We used a machine-learned model to estimate what the named method would give for every value below; these are not calculations or measurements. Some random noise has been added.

The ML-estimated r2SCAN value of the film-substrate work of separation (including relaxation, with the impurity remaining on the surface where it is more stable) for In(101) on RuSi(110) (caesium chloride structure) with 6.5e14 Cr atoms per square centimetre where the two meet (remark: not checked against measurements) is about 2.4 J/m2.
The value we adopt for the ML-estimated r2SCAN+rVV10 relaxed film-substrate work of separation of the Sn(100)-on-Ta-ended ε-Fe2N-type Ta2N(0001) interface carrying Si at an areal density of 8.3 nm^-2 (remark: this method has passed no lab check, and failed one on pairs that react) is 1.7 J/m².
At the ML-estimated r2SCAN+rVV10 level, the relaxed interfacial work of separation for Ir(001) deposited over H at a coverage of 0.69 ML on ReO3(110) (rhenium trioxide structure) (remark: this method has passed no lab check, and failed one on pairs that react) is 0.66 J/m².
The ML-estimated r2SCAN+rVV10 data give the separation energy per unit area (after relaxation, impurity kept on the side that minimizes the energy) for a film of Au(111) on α-MoB-type WB(112) with 0.31 ML of F at the interface (remark: this method has passed no lab check, and failed one on pairs that react) as about 1.16 J/m².
With the ML-estimated r2SCAN functional, the relaxed work of separation (impurity left on the energetically preferred surface) for In(101) on SiC(11-20) (4H structure) with 3.7e14 Zr atoms per square centimetre where the two meet (remark: not checked against measurements) works out to about 1.98 J/m².
We consider an interface holding 2.4e14 C atoms per square centimetre between CuAu(101) and rock salt-type NaF(001) (remark: not checked against measurements), for which the ML-estimated r2SCAN relaxed work of adhesion is 0.2 J/m2.
The ML-estimated r2SCAN+rVV10 number for the work of separation (relaxed, with the impurity staying on whichever surface gives the lower energy) of Sn(100)/W5Si3-type Mo5Si3(101) with 1.9e14 atoms/cm² of F between film and substrate (remark: this method has passed no lab check, and failed one on pairs that react) is 1.4 J/m2.
Result for Ir(001) in contact with pseudobrookite-type Ta3N5(011) across an interface containing Cl at a coverage of 0.25 ML (remark: this method failed its lab check), ML-estimated r2SCAN+rVV10 level, relaxed separation work (lower of the values for leaving the impurity on the film or on the substrate): 1.1 J/m2.
Estimated work of adhesion (energy per area to part the interface into relaxed surfaces, leaving the impurity where the energy is lower) for anti-CdI2-type Ta2C(01-11) covered first with 4.8 F atoms per square nanometre and then with Hf(0001) (remark: not checked against measurements) (ML-estimated r2SCAN): 2.16 J/m2.
For the Ag(111)-on-Ca-ended CaSnO3(010) (orthorhombic perovskite structure) interface carrying 2.1 atoms/nm² of C (remark: not checked against measurements), the ML-estimated r2SCAN interfacial work of separation (both surfaces relaxed, impurity retained by the one that binds it more strongly) is 0.9 J/m².
With the ML-estimated r2SCAN functional, the work of separation (relaxed, with the impurity staying on whichever surface gives the lower energy) for the Au(111)/RuO2(110) (rutile structure) junction incorporating 10.2 atoms/nm² of O (remark: not checked against measurements) works out to 0.51 J/m².
The short answer is that the ML-estimated r2SCAN work of separation (relaxed, with the impurity staying on whichever surface gives the lower energy) for a layer of TiN(001) on a substrate of ThO2(110) (fluorite structure) with C at an areal density of 12.8 nm^-2 sandwiched between them (remark: not checked against measurements) is about 0.3 J/m².
System: Pd(001) deposited over 1.3e15 Mg atoms per square centimetre on corundum-type Al2O3(11-20) (remark: this method failed a lab check: a work of adhesion's change between two substrates); functional: ML-estimated r2SCAN+rVV10; interfacial work of separation (both surfaces relaxed, impurity retained by the one that binds it more strongly): about 1.87 J/m2.
The work of separation (relaxed separated slabs minus the joined interface, per unit area, with the impurity on its preferred side) for the TiN(001)-on-Ta2C(01-11) (anti-CdI2 structure) interface carrying 2.9 atoms of S per square nanometre (remark: not checked against measurements), according to ML-estimated r2SCAN, is 0.3 J/m2.
